SRu3 [Pm-3m] / ML-r²SCAN / average linear thermal expansivity at T = 300 K: 10.2 ppm/K
Al0.375Ga0.625Sb/In0.3125Al0.25Ga0.4375As0.3125Sb0.6875 on InP(001) / ML-HSE06 + SOC (remark: this method failed a lab check) / VBO (first layer − the second layer): 0.11 eV